Surrogate-model predictions for materials that may not exist:

[ML-r2SCAN] Ba3SrF8 in #139, temperature: 300 K: lattice thermal conductivity (c) = 4.5 W/(m K)
[ML-r2SCAN+rVV10] BaGaAlO4 in #125, temperature: 300 K: lattice thermal conductivity (c) = 3.7 W/(m K)